Machine-learning estimates, not calculations

Formula	Functional	Remark	Interfacial work of separation [J/m²]
trigonal HfTe2(0001) covered by cubic YP(100)	ML-predicted r2SCAN+rVV10	-	0.5
P-3m1 SiTe2(10-10) on Pnma BeAl2O4(100)	ML-predicted r2SCAN+rVV10	this method failed a lab check: work of separation	0.48
cubic ZnGa2O4(100) covered by tetragonal Ba2Nb5O9(001)	ML-predicted r2SCAN+rVV10	this method failed a lab check: work of separation	2.07
orthorhombic Sr2PdO3(101) covered by cubic AlP(111)A	ML-predicted r2SCAN+rVV10	-	1.73
face-centered cubic Au(110) covered by hexagonal NbSe2(0001)	ML-predicted r2SCAN+rVV10	-	1.24
P63/mmc Ti(0001) on Fm-3m NiSi2(110)	ML-predicted r2SCAN+rVV10	-	4.14
Fm-3m Rh(111) on Pm-3n W(111)	ML-predicted r2SCAN+rVV10	-	5.82
M-GdNbO4(110) covered by monoclinic TaAs2(20-1)	ML-predicted r2SCAN+rVV10	this method failed a lab check: work of separation	0.63
cubic ThN(111) covered by CrB-type TaB(010)	ML-predicted r2SCAN+rVV10	-	3.98
ε-Ni3N(10-11) covered by cubic Fe(110)	ML-predicted r2SCAN+rVV10	-	4.15
Pbcn W2C(010) on P63/mmc Li3As(10-11)	ML-predicted r2SCAN+rVV10	this method failed a lab check: work of separation	2.12
TiSi2(010) [Cmcm] covered by cubic Laves phase MgCu2(111)	ML-predicted r2SCAN+rVV10	-	3.2
P212121 KAs(001) on Pnma Ca3AsN(100)	ML-predicted r2SCAN+rVV10	-	0.67
cubic TiRu(110) covered by hexagonal TiB2(0001)	ML-predicted r2SCAN+rVV10	-	5.32
R-3m RbHoSe2(11-20) on I4/mmm La2O2Te(101)	ML-predicted r2SCAN+rVV10	-	0.81
monoclinic TaON(100) covered by tetragonal Nb3Si(100)	ML-predicted r2SCAN+rVV10	this method failed a lab check: work of separation	2.55
CsCl-type TbMg(110) covered by MgCu2-type YPt2(110)	ML-predicted r2SCAN+rVV10	-	3.12
Ce(111)/Y2Si2O7(110) stack	ML-predicted r2SCAN+rVV10	this method failed a lab check: a work of adhesion's change between two substrates	1.33
orthorhombic CdP2(100) covered by body-centered cubic Mo(110)	ML-predicted r2SCAN+rVV10	this method failed a lab check: work of separation	2.16
B2 PrHg(110) covered by face-centered cubic Au(111)	ML-predicted r2SCAN+rVV10	-	2.41
P6/mmm YB2(10-11) on R-3m RbTbSe2(10-14)	ML-predicted r2SCAN+rVV10	this method failed a lab check: work of separation	1.08
In(101) on LaGaO3(010) (orthorhombic perovskite structure)	ML-predicted r2SCAN+rVV10	this method failed a lab check: a work of adhesion's change between two substrates	1.59
pyrochlore Bi2Ir2O7(111) covered by body-centered cubic W(100)	ML-predicted r2SCAN+rVV10	-	4.53
monoclinic Co2Al9(001) covered by cubic Sc3InN(100)	ML-predicted r2SCAN+rVV10	-	2.99